Machine-learned estimates follow: all values approximate what the named method would give, and none is a calculation or measurement. Some random noise has been added.

The short answer is that the surrogate HSE06 binding energy (separated minus paired, all defects neutral) for a defect pair in monolayer MoTe2 with an adsorbed Ti atom next to one P atom in place of a host Mo atom is 3.57 eV.
The neutral complex binding energy that surrogate HSE06 assigns to Ag substituting for La in the first coordination shell of one Ru atom in an interstitial position in La2O3 is 4.7 eV.
For 3C-SiC with S occupying one C site sitting right next to the Na interstitial, the pair binding energy (neutral charge states, negative if unbound) at the surrogate HSE06 level of theory is about 0.53 eV.
The entry for the Pt interstitial and Ni at an interstitial site on neighbouring sites in wurtzite ZnO records the surrogate HSE06 binding energy (cost of moving the two defects far apart, all species neutral) as about 1.8 eV.
For the 1NN complex of an extra Mn atom between lattice sites with the Cl_O substitutional defect in SnO2 (P42/mnm), we find the surrogate HSE06 pairing energy (isolated neutral defects minus neutral pair, positive if bound) to be -0.2 eV.
The surrogate HSE06 data give the pairwise binding energy for substitutional F on the N site directly beside Ba on the B sublattice in cubic BN (remark: all defects neutral) as about 6.1 eV.
If you need the pair binding energy for W on the Sr sublattice with the O monovacancy as its nearest neighbour in tetragonal SrTiO3 (remark: all defects neutral), surrogate HSE06 gives 0.81 eV.
When the 1NN complex of substitutional Mo on the Ge site with an extra Fe atom between lattice sites in quartz-type GeO2 is treated with surrogate HSE06, the defect binding energy (pair and separate parts all uncharged, positive means bound) is 3.2 eV.
For Ge substituting for Sc paired with the In_Sc substitutional defect at nearest-neighbour distance in Sc2O3 (remark: all defects neutral), we find the surrogate HSE06 pair binding energy to be 0.84 eV.
